Task: estimate the ML-r2SCAN meta-GGA result for NF3 (space group Fd-3).
Answer: r²SCAN bandgap excluding SOC 7.79 eV

Q: What does ML-r2SCAN meta-GGA give for BaAl2(P2O7)2 (space group P-1)?
A: The r²SCAN bandgap excluding SOC is 6.38 eV.

Q: What does ML-r2SCAN meta-GGA give for CdMn3Br8 (space group R-3m)?
A: The r²SCAN bandgap excluding SOC is 3.09 eV.

Task: estimate the ML-r2SCAN meta-GGA result for La2MgH8 (space group Immm).
Answer: r²SCAN bandgap excluding SOC 1.93 eV

Task: estimate the ML-r2SCAN meta-GGA result for Mn3Se2S (space group Pmmn).
Answer: r²SCAN bandgap excluding SOC 1.62 eV

Task: estimate the ML-r2SCAN meta-GGA result for Rb4GeO4 (space group C2/c).
Answer: r²SCAN bandgap excluding SOC 3.19 eV

Q: What does ML-r2SCAN meta-GGA give for K2Zn3CdTeSe4 (space group C2/m)?
A: The r²SCAN bandgap excluding SOC is 1.42 eV.

Task: estimate the ML-r2SCAN meta-GGA result for Rb2KRhCl6 (space group Fm-3m).
Answer: r²SCAN bandgap excluding SOC 2.10 eV

Q: What does ML-r2SCAN meta-GGA give for SrBi2S4 (space group Cc)?
A: The r²SCAN bandgap excluding SOC is 1.63 eV.

Task: estimate the ML-r2SCAN meta-GGA result for Zr(CN2)2 (space group Pbcn).
Answer: r²SCAN bandgap excluding SOC 2.89 eV

Q: What does ML-r2SCAN meta-GGA give for Rb2KRuO4 (space group I-4)?
A: The r²SCAN bandgap excluding SOC is 0.84 eV.

Task: estimate the ML-r2SCAN meta-GGA result for CaSnWO6 (space group P-31c).
Answer: r²SCAN bandgap excluding SOC 3.15 eV